Estimates from a network trained on simulations for materials that may not exist (not simulated directly).

ML-r2SCAN+rVV10 predicts that C13H15Fe2O6PS2 [P-1] has an effective mass of electrons of 12.6 mₑ. ML-r2SCAN+rVV10 predicts that C4H8FN3O [P21/c] has an effective mass of electrons of 4.3 mₑ.